Surrogate-model predictions (not first-principles results)

ML-r2SCAN+rVV10 with HSE06 band edges run on NbRuSb(100) [F4̄3m] grown on Ba₂ZrS₄(101) [I4/mmm] finished: valence offset (film less substrate) = 1.3 eV
ML-r2SCAN+rVV10 with HSE06 band edges run on Pr₂O₃(110) [Ia3̄] grown on GaAs(111)B [F4̄3m], coincidence cell 2 (remark: 4f levels left out) finished: valence offset (film less substrate) = -2.8 eV
ML-r2SCAN+rVV10 with HSE06 band edges run on InGaN₂(100) [Pmc2₁] [wurtzite (11-20)] grown on ZnSnP₂(100) [I4̄2d] finished: valence offset (film less substrate) = -0.9 eV
ML-r2SCAN+rVV10 with HSE06 band edges run on Li₂CN₂(101) [I4/mmm] grown on Bi₂Te₂S(0001) [R3̄m] finished: valence offset (film less substrate) = 0.0 eV
ML-r2SCAN+rVV10 with HSE06 band edges run on GeO₂(110) [P4₂/mnm] grown on Rb₂P₃(111) [Fmmm] finished: valence offset (film less substrate) = -3.6 eV
ML-r2SCAN+rVV10 with HSE06 band edges run on BaF₂(111) [Fm3̄m] grown on ZnAl₂O₄(110) [Fd3̄m] finished: valence offset (film less substrate) = -2.3 eV
ML-r2SCAN+rVV10 with HSE06 band edges run on P4/nmm NdOBr(001) on P-3m1 BaMg2Sb2(10-11) (remark: 4f levels left out) finished: valence offset (film less substrate) = -4.2 eV
ML-r2SCAN+rVV10 with HSE06 band edges run on I4/mmm Ba2HfS4(001) on Pnnm RuAs2(010) finished: valence offset (film less substrate) = -0.8 eV
ML-r2SCAN+rVV10 with HSE06 band edges run on PbCl₂(100) [Pnma] grown on InGaO₃(101̄2) [P6₃/mmc] finished: valence offset (film less substrate) = 1.0 eV
ML-r2SCAN+rVV10 with HSE06 band edges run on Pa-3 PtAs2(100) on Cmcm Ta3N5(001) finished: valence offset (film less substrate) = 1.2 eV
ML-r2SCAN+rVV10 with HSE06 band edges run on CsAuCl₃(001) [I4/mmm] grown on GeTe(100) [Fm3̄m] finished: valence offset (film less substrate) = -0.9 eV
ML-r2SCAN+rVV10 with HSE06 band edges run on TlBiS₂(0001) [R3̄m] grown on AlO₂H(100) [Pnma] finished: valence offset (film less substrate) = 3.8 eV
ML-r2SCAN+rVV10 with HSE06 band edges run on KCl(100) [Fm3̄m] grown on Mg₃NF₃(100) [Pm3̄m] finished: valence offset (film less substrate) = -2.0 eV
ML-r2SCAN+rVV10 with HSE06 band edges run on CaSO₄(010) [Cmcm] grown on GaP(111)A [F4̄3m], coincidence cell 2 finished: valence offset (film less substrate) = -4.0 eV
ML-r2SCAN+rVV10 with HSE06 band edges run on R-3 ZnTiO3(0001) on P4/nmm PbBrF(001) finished: valence offset (film less substrate) = 0.8 eV
ML-r2SCAN+rVV10 with HSE06 band edges run on HfSe₃(001) [P2₁/m] grown on Sr₂Sn(100) [Pnma] finished: valence offset (film less substrate) = -0.6 eV
ML-r2SCAN+rVV10 with HSE06 band edges run on CaWO₄(001) [I4₁/a] grown on HgCdTe₂(001) [P4̄m2] [zincblende (100)] finished: valence offset (film less substrate) = -3.6 eV
ML-r2SCAN+rVV10 with HSE06 band edges run on Pnma YF3(101) on Cm ScAl3N4(010) [wurtzite (11-20)] finished: valence offset (film less substrate) = -4.6 eV
ML-r2SCAN+rVV10 with HSE06 band edges run on Pnma SrTa2O6(100) on I-42d CuGaS2(110) finished: valence offset (film less substrate) = -3.7 eV
ML-r2SCAN+rVV10 with HSE06 band edges run on BN(110) [F4̄3m] grown on Na₂Te(110) [Fm3̄m] finished: valence offset (film less substrate) = -1.7 eV
ML-r2SCAN+rVV10 with HSE06 band edges run on CdS(111)B [F4̄3m] grown on Cr₂O₃(0001) [R3̄c], coincidence cell 2 finished: valence offset (film less substrate) = 0.2 eV
ML-r2SCAN+rVV10 with HSE06 band edges run on PrScO₃(101) [Pnma] grown on CaZn₂P₂(101̄1) [P3̄m1] (remark: 4f levels left out) finished: valence offset (film less substrate) = -3.1 eV
ML-r2SCAN+rVV10 with HSE06 band edges run on Fm-3m CaF2(110) on P-3m1 ZrSe2(0001) finished: valence offset (film less substrate) = -2.8 eV
ML-r2SCAN+rVV10 with HSE06 band edges run on BaTe(100) [Fm3̄m] grown on YVO₄(100) [I4₁/amd] finished: valence offset (film less substrate) = 3.6 eV
ML-r2SCAN+rVV10 with HSE06 band edges run on AgCd₂GaS₄(010) [Pmn2₁] grown on PtP₂(100) [Pa3̄] finished: valence offset (film less substrate) = -0.7 eV
ML-r2SCAN+rVV10 with HSE06 band edges run on Lu₂O₃(100) [Ia3̄] grown on ZnO(101̄0) [P6₃mc] finished: valence offset (film less substrate) = -0.2 eV
ML-r2SCAN+rVV10 with HSE06 band edges run on BaTiF₆(101̄0) [R3̄m] grown on Si(111) [Fd3̄m] finished: valence offset (film less substrate) = -5.7 eV
ML-r2SCAN+rVV10 with HSE06 band edges run on AgAlO₂(101̄0) [P6₃/mmc] grown on Ba₅Nb₄O₁₅(0001) [P3̄m1] finished: valence offset (film less substrate) = 0.0 eV
ML-r2SCAN+rVV10 with HSE06 band edges run on BaO₂(001) [I4/mmm] grown on Ge(100) [Fd3̄m] finished: valence offset (film less substrate) = -1.6 eV
ML-r2SCAN+rVV10 with HSE06 band edges run on Cu₂O(111) [Pn3̄m] grown on Al₂O₃(011̄2) [R3̄c], coincidence cell 2 finished: valence offset (film less substrate) = 2.8 eV
ML-r2SCAN+rVV10 with HSE06 band edges run on CsF(100) [Fm3̄m] grown on Ga₂AsP(112) [P4̄m2] [zincblende (110)] finished: valence offset (film less substrate) = -2.1 eV
ML-r2SCAN+rVV10 with HSE06 band edges run on AgCl(100) [Fm3̄m] grown on AlP(110) [F4̄3m] finished: valence offset (film less substrate) = -1.1 eV